Output of a DFT surrogate for possibly hypothetical materials (not calculations):

| compound | symmetry | method | result |
|---|---|---|---|
| Co<sub>3</sub>RuPd<sub>4</sub> | P4mm | ML-r2SCAN meta-GGA | heat of formation 0.07 eV per atom |
| RbLa<sub>7</sub>Cr<sub>14</sub>C<sub>23</sub> | P4/mmm | ML-r2SCAN meta-GGA | resistivity ρ at 300 K 117 μΩ-cm |